formula	symmetry	functional	Poisson coefficient
RhPt$_3$Pd$_2$Ag$_4$Cu$_2$Sc$_{12}$	Pmm2	ML-r2SCAN meta-GGA	0.345
Ir$_2$RhTi$_3$	P4/mmm	ML-r2SCAN meta-GGA	0.338
GdMo2	Im-3	ML-r2SCAN meta-GGA	0.374
Ag$_9$Ge$_2$O$_{11}$N	I4/mmm	ML-r2SCAN meta-GGA	0.403
Ra2Ag2CeSe5	C2/m	ML-r²SCAN+rVV10	0.286
UNiGa	P4/nmm	ML-r2SCAN meta-GGA	0.334
Tl$_2$Hf$_2$N	P$\bar{3}$m1	ML-r²SCAN+rVV10	0.317
LaSrSi$_2$	Amm2	ML-r2SCAN meta-GGA	0.214
Cr$_2$BaS$_3$	Cmcm	ML-r2SCAN meta-GGA	0.306
In2Ni2F7	Fd-3m	ML-r²SCAN+U	0.349
In$_7$ZrB$_4$S$_4$	Cmcm	ML-r2SCAN meta-GGA	0.286
ZrSrZnIn	F-43m	ML-r2SCAN meta-GGA	0.283
LiTlCuH$_7$C$_3$O$_9$	P$\bar{1}$	ML-r²SCAN+rVV10	0.320
PuPb$_4$S$_5$	I4/mmm	ML-r2SCAN meta-GGA	0.288
ZnTaPd2	P4/mmm	ML-r2SCAN meta-GGA	0.321
CdU$_2$Sr$_2$BaO$_9$	P1	ML-r2SCAN meta-GGA	0.321